{"compound": "Zn16PtSi15O48", "space_group": "P1", "method": "ML-DFT (r2SCAN)", "single-crystal elastic constant C11 [GPa]": 152}
{"compound": "TaBe2Zr2", "space_group": "R-3m", "method": "ML-DFT (r2SCAN)", "single-crystal elastic constant C33 [GPa]": 186}
{"compound": "Cr3FeS6", "space_group": "P-31c", "method": "ML-DFT (r2SCAN)", "abs((N_↑ − N_↓)/(N_↑ + N_↓)) at EF [%]": 94.0}
{"compound": "NbK2TeF5", "space_group": "I4mm", "method": "ML-r²SCAN shifted to the HSE06 gap", "Abbe value": 11.2}
{"compound": "Zr3ZnGa2Cu5Sn", "space_group": "Imm2", "method": "ML-DFT (r2SCAN)", "single-crystal elastic constant C13 [GPa]": 92}
{"compound": "AgCrAs", "space_group": "Pnma", "system": "neutral V_As, As-rich", "method": "ML-DFT (r2SCAN)", "defect formation energy (no ionic relaxation) [eV]": 1.99}
{"compound": "Sn4Ga2Sr4O13", "space_group": "Pbam", "method": "ML-r²SCAN+U and HSE06", "αel [Å³ per formula unit]": 41.3}
{"compound": "SnZn2Nb3", "space_group": "Cmmm", "method": "ML-DFT (r2SCAN)", "remark": "probably metallic, and in good metals electrons carry most of the heat", "minimum lattice thermal conductivity κ_min [W/m·K]": 0.88}